Estimates from a network trained on simulations for materials that may not exist (not first-principles results):

1. CoHgAsSe2 in P213: ML-HSE predicted band gap E_g 1.16 eV
2. tetragonal TiAl (110) on top of tetragonal BiOF (001): ML-r2SCAN+rVV10 (remark: this method failed a lab check) ideal work of separation 1.35 J/m2
3. AgAt (silver astatide) in F-43m: ML-r2SCAN+rVV10 effective mass of electrons 0.103 m_e
4. ZnPt3In4 in R3: ML-r2SCAN+rVV10 shear modulus G 41.5 GPa
5. non-crystalline Ge19Sb32Te34Se15: ML-HSE (remark: a learned potential made the glass) predicted E_gap (excl. tail states) 1.29 eV
6. P63/mmc Ru(0001) on Pnma PbCl2(001): ML-r2SCAN+rVV10 with HSE06 band edges (remark: this method failed a lab check) Φ_Bn 1.10 eV
7. non-crystalline Si0.79Sc0.21O1.028N0.578: ML-r²SCAN (remark: a learned potential made the glass) formation energy per atom (ΔE_f) -2.31 eV atom⁻¹
8. ZnAu2O4 in Fd-3m, O vacancy: ML-DD-RSH-CAM (remark: further charges may be stable) (0/+) level relative to the valence band maximum 1.43 eV
9. interface between Ru2B3 and 3C-SiC (001): ML-r2SCAN with HSE06 band edges (remark: this method failed a lab check) Φ_Bn 0.59 eV
10. CsNaAl2Si2 in P4mm: ML-r²SCAN intraband plasma frequency 1.80 eV
11. KCoFe(PO4)2 in P-1: ML-r²SCAN (remark: without LO-TO splitting) maximum zone-center phonon frequency (no LO-TO splitting) 1156 cm^-1
12. Sc2CrSiC2 in P3m1: ML-GGA-PBEsol electron-phonon resistivity at 300 K 54 uOhm cm
13. MgMoTeO6 homobilayer: ML-r2SCAN+rVV10 (remark: this method failed a lab check) W_sep 0.513 J/m2
14. La3BeScS7 in P6_3: ML-r²SCAN predicted band gap E_g 2.10 eV
15. Mn2Ga4P15Rh14 in Amm2: ML-r²SCAN shear modulus G 78 GPa
16. cubic Fe (100)/orthorhombic AlInN2 (100) [wurtzite (11-20)] contact, lattice match 2: ML-r2SCAN+rVV10 with HSE06 band edges (remark: this method failed a lab check) Φ_Bn 0.48 eV
17. LiSrAgSnSe4 in I-4, (001) surface: ML-r2SCAN+rVV10 γ_surf 0.50 J/m2
18. Au (100)/1L TiS3: ML-r2SCAN+rVV10 work of adhesion W_adh for rigid separation 0.71 J/m2
19. La9Hf2Ge2AsPt5 in Cmmm: ML-r²SCAN intraband plasma frequency 2.11 eV
20. BaRh2Ge4S6 in Pbca, substitutional nitrogen impurity at the sulfur site: ML-r2SCAN with HSE06 band edges (remark: further charges may be stable) (-/0) level relative to the valence band maximum 0.18 eV
21. Mo4AlB6 in Cmmm, Al and Mo on each other's sites, charge: 0: ML-r²SCAN energy cost of swapping two nearby atoms 1.92 eV
22. Li2AgF6 in P2_1/c: ML-HSE predicted band gap E_g 2.31 eV
23. TiMnS4 in P4mm: ML-r2SCAN+rVV10 ΔH_f -1.07 eV atom⁻¹
24. CrP2 on AlN(0001): ML-r2SCAN with HSE06 band edges (remark: this method failed a lab check) Φ_Bn 2.18 eV
25. amorphous Hf87Zr13 oxynitride with 46% N: ML-r2SCAN with HSE06's shift (remark: a learned potential made the glass; this method failed a lab check) predicted Tauc gap 3.22 eV
26. Sr3Al2As4 in C2/c, missing arsenic atom: ML-HSE (remark: further charges may be stable) (-/0) level relative to the valence band maximum 1.37 eV
27. CuAlSiSe4 in I-4: ML-r2SCAN+rVV10 valence-band hole effective mass 1.46 m_e
28. fcc Pt (111)/orthorhombic ScAlO3 (110) contact: ML-r2SCAN+rVV10 with HSE06 band edges (remark: this method failed a lab check) Φ_Bn 3.45 eV
29. amorphous Si65B35 oxynitride with 11% N: ML-r2SCAN+rVV10 (remark: a learned potential made the glass) mass density (ρ) 2.14 g/cm3
30. SrPt2Sn2 in I4/mmm: ML-r²SCAN predicted band gap E_g 0.00 eV
31. Sr3Si4Ga4 in Immm: ML-r²SCAN predicted band gap E_g 0.00 eV
32. BaCr on top of amorphous ZrO2, interfacial oxygen 4.5 nm⁻²: ML-r²SCAN (remark: a learned potential made the glass) work of adhesion W_ad for rigid separation 2.93 J/m2